Estimates, from a fitted model

Columns: ML-estimated band gap [electronvolts]; ML-estimated Debye temperature [kelvins]; ML-estimated thermal conductivity [W/(m K)]
CuInSe1.9Te0.1: 0.98 223 3.5
Ni2Ge0.75Si0.25O4: 3.95 603 6.7
AgBa2GaS4: 2.71 238 0.9
monoclinic ZrO3 (No. 11): 4.69 503 6.6
AgPH2O4: 4.48 273 1.1
Li2FePbO4: 1.92 360 3.5
BaAl2Cr2O7: 3.21 470 3.0
Rb0.12K1.88Dy2Ti3O10: 3.37 497 1.9
monoclinic CrPt2BiSe5 (No. 4): 0.46 186 1.1
CsZn0.06W1.94O6: 3.05 292 2.0
BaCa9ZrN8: 2.28 419 2.0
Rb2SnI0.49Cl5.51: 3.23 147 0.65
Ca3P3FO10 (Pca21): 7.76 526 1.8
Sn0.36Ca0.64S: 2.20 318 1.6
K1.84Rb0.16ZnSi2O6: 6.03 423 1.9
MgGe7As8O27: 4.43 338 2.7
Ca3As4: 1.07 304 1.8
La3.99Gd0.01Ge3S6O6: 3.62 308 1.9
RbCs5(SbSe4)2: 2.05 115 0.46
NaCdSb: 0.50 179 1.1
CuMo3O8: 0.78 488 3.8
As4Cr2S13: 1.39 227 2.6
Sr3FeN2O: 0.97 321 1.9
SrLaAgS3: 2.71 260 1.1
orthorhombic SrLaAgTe3 (No. 62): 1.63 177 0.9
NiBO3 (P-1): 1.58 667 15
orthorhombic KNb0.53Ta0.47O3 (No. 38): 3.27 484 6.4
K2As2H2O7: 4.87 301 1.5
GeH36C16S4: 4.52 241 2.6
BaY2NiSe0.2O4.8: 2.08 382 2.4
S4Os: 1.31 212 11
Y2Sn2Se7: 1.08 208 0.9